ML estimates for possibly hypothetical materials.

Calculations on palladium vacancy (v_Pd) diffusion in trigonal GaLa2Pd4Sn (P-3m1) (path: the easiest) with ML-r²SCAN on a learned potential's paths yield a migration barrier of 1.1 eV.

With ML-r²SCAN on a learned potential's paths, we obtain for calcium vacancy (v_Ca) diffusion in triclinic CaWO4 (calcium tungstate) (P-1) (ion charge: 2, path: the easiest) a migration barrier of 1.5 eV.

With ML-r²SCAN on a learned potential's paths, we obtain for oxygen vacancy (v_O) diffusion in rhombohedral Bi6O12Os (R-3) (path: the easiest) a migration barrier of 0.9 eV.

With ML-r²SCAN on a learned potential's paths, we obtain for Mg migration by the interstitial mechanism in YSc2Mg3 (P4/mmm) (path: the easiest) a migration barrier of 0.2 eV.

Calculations on oxygen vacancy (v_O) diffusion in rhombohedral C2O3 (R-3c) (ion charge: -2, path: the easiest) with ML-HSE06 on a learned potential's paths yield a migration barrier of 0.9 eV.

Calculations on O migration by the vacancy mechanism in Pb2Ti3O8 (C2/m) (charge: -2, path: the easiest) with ML-r²SCAN+rVV10 on a learned potential's paths yield a migration barrier of 0.8 eV.

Calculations on thallium diffusing interstitially in cubic NbS4Tl3 (I-43m) (ion charge: 1, path: the easiest) with ML-HSE06 on a learned potential's paths yield a migration barrier of 0.0 eV.

Calculations on In migration by the interstitial mechanism in Bi4InSe5S2 (C2/m) (path: the easiest) with ML-r²SCAN+rVV10 on a learned potential's paths yield a migration barrier of 0.6 eV.